{"formula": "stack of two TaOsS4 monolayers", "xc": "ML-r2SCAN+rVV10", "remark": "this method failed a lab check", "work of separation [J/m²]": 0.362}
{"formula": "Be2ZnCd6I18", "sg": "P1", "xc": "ML-DFT-HSE06", "predicted band gap [eV]": 3.45}
{"formula": "Ca4GeSeS4O4", "sg": "P-1", "case": "vacancy on the oxygen sublattice (V_O)", "xc": "ML-r2SCAN with HSE06 band edges", "remark": "further charges may be stable", "transition level above valence band (0/-1) [eV]": 2.50}
{"formula": "BaAgInSe3", "sg": "Cmcm", "case": "at 300 K", "xc": "ML-r2SCAN+rVV10", "isotopically pure lattice thermal conductivity [W/(m K)]": 0.79}
{"formula": "KSc2F7", "sg": "Cmmm", "xc": "ML-DFT-r2SCAN", "hole mass [m_e]": 6.5}
{"formula": "MgSe2O5", "sg": "Pbcn", "case": "P on O's site, in the growth that favours it most", "xc": "ML-r2SCAN with HSE06 band edges", "remark": "further charges may be stable", "formation energy with Fermi level in mid gap [eV]": 7.28}
{"formula": "Mg2NF(001)/BaZnOS(011)", "xc": "ML-r2SCAN+rVV10 with HSE06 band edges", "valence offset (film less substrate) [eV]": 0.05}
{"formula": "amorphous Fe55P35Co10", "xc": "ML-DFT-r2SCAN", "remark": "a learned potential made the glass", "density [g/cm³]": 6.75}
{"formula": "Zr2Rh on diamond(111)", "xc": "ML-DFT-r2SCAN", "interface energy [J/m²]": 2.43}
{"formula": "Sm2Ge4BiRh9N", "sg": "I4mm", "xc": "ML-DFT-r2SCAN", "bulk modulus [GPa]": 168}
{"formula": "amorphous germanium-tellurium-sulfur (13 at.% Ge, 67 at.% Te and 20 at.% S)", "xc": "ML-r2SCAN with HSE06's shift", "remark": "a learned potential made the glass; this method failed a lab check", "predicted Tauc gap [eV]": 0.67}
{"formula": "Zn6In4Ge2Te15", "sg": "R-3m", "xc": "ML-r2SCAN+rVV10", "energy of formation [eV/atom]": -0.35}